Within ML-r²SCAN+rVV10, the NiTe2/1L-WSSe (S side down) contact is found to have a unrelaxed work of separation of 0.29 J/m².